Neural-network predictions (not simulated directly):

Q: What does ML-r2SCAN+rVV10 give for the cubic TiN(100)/orthorhombic LaRh(111) interface, lattice match 3?
A: The contact potential across the interface is -0.42 eV.

Task: estimate the ML-r2SCAN+rVV10 result for the rhombohedral Bi4Se3(0001)/orthorhombic BaPd(010) interface.
Answer: contact potential across the interface 2.54 eV

Task: estimate the ML-r2SCAN+rVV10 result for I4/m Zr5Te4(100) on P-3m1 Sb2Te(0001), fit 2.
Answer: contact potential across the interface -0.82 eV

Task: estimate the ML-r2SCAN+rVV10 result for Im-3m Cr(100) on P4/mbm V3B2(100).
Answer: contact potential across the interface -0.11 eV

Task: estimate the ML-r2SCAN+rVV10 result for the orthorhombic Pt3Ge2(001)/hexagonal Sr(0001) interface.
Answer: contact potential across the interface 2.24 eV

Q: What does ML-r2SCAN+rVV10 give for Pnnm CrB4(101) on Pnma MoGe2(001)?
A: The contact potential across the interface is 1.08 eV.

Task: estimate the ML-r2SCAN+rVV10 result for the face-centered cubic Rh(111)/Ta3Ge(100) [Pm-3n] interface.
Answer: contact potential across the interface 1.16 eV

Task: estimate the ML-r2SCAN+rVV10 result for Fm-3m TaC(100) on P63/mmc CrSb(10-10), fit 2.
Answer: contact potential across the interface -1.36 eV

Task: estimate the ML-r2SCAN+rVV10 result for the cubic FeNi3(111)/hexagonal Tm(0001) interface, lattice match 4.
Answer: contact potential across the interface 1.61 eV

Task: estimate the ML-r2SCAN+rVV10 result for the α-Al(100)/tetragonal TiGa3(112) interface.
Answer: contact potential across the interface 0.17 eV

Task: estimate the ML-r2SCAN+rVV10 result for the hexagonal NbN(10-10)/hexagonal Mg(10-10) interface.
Answer: contact potential across the interface 1.93 eV

Task: estimate the ML-r2SCAN+rVV10 result for the hexagonal WC(10-10)/tetragonal BaNb4O6(001) interface.
Answer: contact potential across the interface 2.58 eV

Task: estimate the ML-r2SCAN+rVV10 result for P4/mmm MnIr(101) on I4/mcm Hf2Si(211).
Answer: contact potential across the interface 0.70 eV

Task: estimate the ML-r2SCAN+rVV10 result for the cubic Laves phase MgCu2(100)/cubic BaNbO3(111) interface.
Answer: contact potential across the interface 0.06 eV

Task: estimate the ML-r2SCAN+rVV10 result for R-3c LaCuO3(10-14) on P4/nmm ZrS(001).
Answer: contact potential across the interface 2.77 eV

Task: estimate the ML-r2SCAN+rVV10 result for the cubic TaN(100)/L12 Ni3Si(100) interface, lattice match 2.
Answer: contact potential across the interface -1.96 eV

Task: estimate the ML-r2SCAN+rVV10 result for the tetragonal Co2B(101)/tetragonal NbP(001) interface.
Answer: contact potential across the interface 0.38 eV

Task: estimate the ML-r2SCAN+rVV10 result for I4/mmm Y2BiO2(001) on Cmc21 MoP2(111).
Answer: contact potential across the interface -0.69 eV

Task: estimate the ML-r2SCAN+rVV10 result for the orthorhombic ZrPtGe(001)/orthorhombic Nb3B4(001) interface.
Answer: contact potential across the interface 0.55 eV

Task: estimate the ML-r2SCAN+rVV10 result for the tetragonal VNi3(112)/hexagonal TaSi2(10-10) interface.
Answer: contact potential across the interface 1.09 eV

Task: estimate the ML-r2SCAN+rVV10 result for the orthorhombic CaAg(010)/orthorhombic TiSi(001) interface.
Answer: contact potential across the interface -1.25 eV

Task: estimate the ML-r2SCAN+rVV10 result for R-3m Ti5Al2C3(0001) on Fm-3m Pt(111).
Answer: contact potential across the interface -0.99 eV

Q: What does ML-r2SCAN+rVV10 give for the tetragonal TiSb2(110)/B32 LiGa(111) interface?
A: The contact potential across the interface is 1.66 eV.

Task: estimate the ML-r2SCAN+rVV10 result for the orthorhombic YSi(010)/tetragonal Ta2B(101) interface.
Answer: contact potential across the interface -1.34 eV

Q: What does ML-r2SCAN+rVV10 give for the orthorhombic IrSi(101)/monoclinic Pt6Si5(001) interface?
A: The contact potential across the interface is -0.04 eV.

Q: What does ML-r2SCAN+rVV10 give for the delafossite PtCoO2(01-12)/face-centered cubic Rh(111) interface?
A: The contact potential across the interface is -0.15 eV.

Q: What does ML-r2SCAN+rVV10 give for the orthorhombic Hf3AlN(001)/tetragonal TaO2(100) interface?
A: The contact potential across the interface is -0.56 eV.

Task: estimate the ML-r2SCAN+rVV10 result for the tetragonal NbPd3(112)/body-centered cubic Li(111) interface.
Answer: contact potential across the interface 1.95 eV

Task: estimate the ML-r2SCAN+rVV10 result for the α-Ta(100)/bct In(110) interface.
Answer: contact potential across the interface -0.11 eV

Q: What does ML-r2SCAN+rVV10 give for Pm-3n Nb3Ge(110) on P-3m1 Ni2In3(0001)?
A: The contact potential across the interface is -0.63 eV.

Task: estimate the ML-r2SCAN+rVV10 result for the bcc Cr(100)/NaCl-type TbAs(100) interface.
Answer: contact potential across the interface -0.22 eV

Q: What does ML-r2SCAN+rVV10 give for the hexagonal Ti2GaC(0001)/tetragonal TiAlN2(001) [rock salt (100)] interface?
A: The contact potential across the interface is 3.15 eV.